Estimated by a model fitted to DFT

When BaHfN2 (001) (P4/nmm) covered by YSi (001) (Cmcm) is calculated with estimated r2SCAN+rVV10 (remark: this method failed a lab check: work of separation), the work of separation is 1.1 J m⁻². When the MoC (10−11)–Pt (111) interface is calculated with estimated r2SCAN+rVV10 (remark: this method has passed no lab check, and failed one on pairs that react), the work of separation is 4.3 J m⁻². When SrGa4O7 (110) (C2/c) covered by NiAl (110) (Pm-3m) is calculated with estimated r2SCAN+rVV10 (remark: this method failed a lab check: work of separation), the work of separation is 1.8 J m⁻². When Bi4Te3 (01-15) (R-3m) covered by MgPd (100) (Pm-3m) is calculated with estimated r2SCAN+rVV10 (remark: this method failed a lab check: work of separation), the work of separation is 1.9 J m⁻². When CrB4 (100) (Pnnm) covered by SrMg (110) (Pm-3m) is calculated with estimated r2SCAN+rVV10, the work of separation is 2.7 J m⁻². We ran estimated r2SCAN+rVV10 on Ni3C (11-23) (R-3c) covered by ErMg (110) (Pm-3m) and found that its work of separation is 4 J m⁻². We ran estimated r2SCAN+rVV10 on I-42d AgGaS2(101) on P-4m2 AlInP2(100) [zincblende (110)] and found that its work of separation is 0.9 J m⁻². When Pm-3m TiTc(111) on Fm-3m DyH2(111) is calculated with estimated r2SCAN+rVV10, the work of separation is 2.7 J m⁻². When ZrTe (10-10) (P-6m2) covered by LuIr2 (111) (Fd-3m) is calculated with estimated r2SCAN+rVV10, the work of separation is 1.7 J m⁻². We ran estimated r2SCAN+rVV10 on Pb (100) (Fm-3m) covered by Co (0001) (P63/mmc) and found that its work of separation is 2.1 J m⁻². We ran estimated r2SCAN+rVV10 on PdCoO2 (01-12) (R-3m) covered by Co2MnSi (111) (Fm-3m) and found that its work of separation is 3 J m⁻². We ran estimated r2SCAN+rVV10 on YGa2 (11-20) (P6/mmm) covered by Cr2AlC (0001) (P63/mmc) and found that its work of separation is 3.8 J m⁻². We ran estimated r2SCAN+rVV10 on Rh (110) (Fm-3m) covered by Ti5Si4 (101) (P41212) and found that its work of separation is 5.5 J m⁻². When Sr2SnS4 (010) (Ama2) covered by AcH2 (110) (Fm-3m) is calculated with estimated r2SCAN+rVV10 (remark: this method failed a lab check: work of separation), the work of separation is 1.8 J m⁻². When La (0001) (P63/mmc) covered by In (001) (I4/mmm) is calculated with estimated r2SCAN+rVV10, the work of separation is 2 J m⁻². When the WO3 (−101)–Al (001) interface is calculated with estimated r2SCAN+rVV10 (remark: this method failed a lab check: a work of adhesion's change between two substrates), the work of separation is 1.2 J m⁻².